Surrogate-model predictions

Fm-3m PtSn2(111) on top of Fm-3m Au(100) by estimated r²SCAN+rVV10 => W_sep 1.77 J m⁻²
P-31c Ti6O(10-10) on top of P-6m2 ZrTe(10-10) by estimated r²SCAN+rVV10 => W_sep 1.95 J m⁻²
Fm-3m Au(100) on top of Pm-3m BaNbO3(100) by estimated r²SCAN+rVV10 => W_sep 1.91 J m⁻²
I4/mcm Ta2B(001) on top of R-3m CuGaO2(01-12) by estimated r²SCAN+rVV10 (remark: this method failed a lab check: work of separation) => W_sep 2.75 J m⁻²